Within ML-r2SCAN with hybrid band edges, a-Zr0.8Y0.2O1.9/monolayer WSe2 (remark: a learned potential made the glass; this method failed a lab check) is found to have a conduction band offset (Zr0.8Y0.2O1.9 relative to WSe2) of 1.4 eV.
a-Nd0.6Sc0.4O1.5/4H-SiC was studied in ML-r2SCAN with hybrid band edges (remark: a learned potential made the glass; this method failed a lab check; 4f levels left out), where its conduction band offset (Nd0.6Sc0.4O1.5 relative to 4H-SiC) equals 0.1 eV.
a-Lu0.6Ge0.4O1.24N0.31/Ge7Sn was studied in ML-r2SCAN with hybrid band edges (remark: a learned potential made the glass; this method failed a lab check), where its conduction band offset (Lu0.6Ge0.4O1.24N0.31 relative to Ge7Sn) equals 2.4 eV.
a-Sc0.8Si0.2O1.16N0.29/InSb was studied in ML-r2SCAN with hybrid band edges (remark: a learned potential made the glass; this method failed a lab check), where its conduction band offset (Sc0.8Si0.2O1.16N0.29 relative to InSb) equals 3.1 eV.
a-Ga0.8Si0.2S1.6/GaN was studied in ML-r2SCAN with hybrid band edges (remark: a learned potential made the glass; this method failed a lab check), where its conduction band offset (Ga0.8Si0.2S1.6 relative to GaN) equals 1.5 eV.
Within ML-r2SCAN with hybrid band edges, a-Zr0.7Zn0.3O1.24N0.31/Si (remark: a learned potential made the glass; this method failed a lab check) is found to have a conduction band offset (Zr0.7Zn0.3O1.24N0.31 relative to Si) of 0.9 eV.
a-Hf0.7Si0.3O2/GaN was studied in ML-r2SCAN with hybrid band edges (remark: a learned potential made the glass; this method failed a lab check), where its conduction band offset (Hf0.7Si0.3O2 relative to GaN) equals 2.5 eV.
Within ML-r2SCAN with hybrid band edges, a-YBO3/InAs (remark: a learned potential made the glass; this method failed a lab check) is found to have a conduction band offset (YBO3 relative to InAs) of 4.1 eV.
Within ML-r2SCAN with hybrid band edges, a-Al0.7B0.3O1.5/GaN (remark: a learned potential made the glass; this method failed a lab check) is found to have a conduction band offset (Al0.7B0.3O1.5 relative to GaN) of 3.3 eV.
a-HoO0.6N0.6/monolayer WS2 was studied in ML-r2SCAN with hybrid band edges (remark: a learned potential made the glass; this method failed a lab check; 4f levels left out), where its conduction band offset (Ho1O0.6N0.6 relative to WS2) equals 1.9 eV.
Within ML-r2SCAN with hybrid band edges, a-La0.6Sb0.4O1.9/4H-SiC (remark: a learned potential made the glass; this method failed a lab check) is found to have a conduction band offset (La0.6Sb0.4O1.9 relative to 4H-SiC) of -0.1 eV.
Within ML-r2SCAN with hybrid band edges, a-Hf0.8Nd0.2O1.9/3C-SiC (remark: a learned potential made the glass; this method failed a lab check; 4f levels left out) is found to have a conduction band offset (Hf0.8Nd0.2O1.9 relative to 3C-SiC) of 2.6 eV.
Within ML-r2SCAN with hybrid band edges, a-Ti0.9Sm0.1O1.19N0.51/SiGe (remark: a learned potential made the glass; this method failed a lab check; 4f levels left out) is found to have a conduction band offset (Ti0.9Sm0.1O1.19N0.51 relative to SiGe) of 0.3 eV.
amorphous VYO4 on 4H-SiC was studied in ML-r2SCAN with hybrid band edges (remark: a learned potential made the glass; this method failed a lab check), where its conduction band offset (VYO4 relative to 4H-SiC) equals -0.3 eV.
Within ML-r2SCAN with hybrid band edges, amorphous Hf0.8Nb0.2O2.1 on monolayer WSe2 (remark: a learned potential made the glass; this method failed a lab check) is found to have a conduction band offset (Hf0.8Nb0.2O2.1 relative to WSe2) of 0.7 eV.
a-Mg0.8Ta0.2O1.3/InAs was studied in ML-r2SCAN with hybrid band edges (remark: a learned potential made the glass; this method failed a lab check), where its conduction band offset (Mg0.8Ta0.2O1.3 relative to InAs) equals 3.3 eV.
a-B0.5Sm0.5O1.09N0.27/GaN was studied in ML-r2SCAN with hybrid band edges (remark: a learned potential made the glass; this method failed a lab check; 4f levels left out), where its conduction band offset (B0.5Sm0.5O1.09N0.27 relative to GaN) equals 2.2 eV.
Within ML-r2SCAN with hybrid band edges, a-Y0.8Zr0.2O1.6/3C-SiC (remark: a learned potential made the glass; this method failed a lab check) is found to have a conduction band offset (Y0.8Zr0.2O1.6 relative to 3C-SiC) of 2.7 eV.
a-Ta0.9Y0.1O2.4/InGaAs2 was studied in ML-r2SCAN with hybrid band edges (remark: a learned potential made the glass; this method failed a lab check), where its conduction band offset (Ta0.9Y0.1O2.4 relative to InGaAs2) equals 2.1 eV.
a-Ho0.7Hf0.3Se1.65/Ge was studied in ML-r2SCAN with hybrid band edges, after melting in r2SCAN (remark: this method failed a lab check; 4f levels left out), where its conduction band offset (Ho0.7Hf0.3Se1.65 relative to Ge) equals 1.6 eV.
Within ML-r2SCAN with hybrid band edges, a-Be0.5Hf0.5O0.91N0.39/GaAs (remark: a learned potential made the glass; this method failed a lab check) is found to have a conduction band offset (Be0.5Hf0.5O0.91N0.39 relative to GaAs) of 1.8 eV.
amorphous Nb0.6Ba0.4O1.6 on 4H-SiC was studied in ML-r2SCAN with hybrid band edges (remark: a learned potential made the glass; this method failed a lab check), where its conduction band offset (Nb0.6Ba0.4O1.6 relative to 4H-SiC) equals -0.1 eV.
a-AlYO3/SiGe3 was studied in ML-r2SCAN with hybrid band edges (remark: a learned potential made the glass; this method failed a lab check), where its conduction band offset (AlYO3 relative to SiGe3) equals 2.5 eV.
Within ML-r2SCAN with hybrid band edges, amorphous B2O3 on InGaAs2 (remark: a learned potential made the glass; this method failed a lab check) is found to have a conduction band offset (B2O3 relative to InGaAs2) of 5.1 eV.